Estimated by a model fitted to DFT

formula	method	remark	work of separation W_sep [J m-2]
NbIr3(100)/Nb2Se(001) interface	ML-r²SCAN+rVV10	-	2.8
LaPt2(110)/AlGaN2(100) [wurtzite (11-20)] interface	ML-r²SCAN+rVV10	this method failed a lab check: work of separation	2.1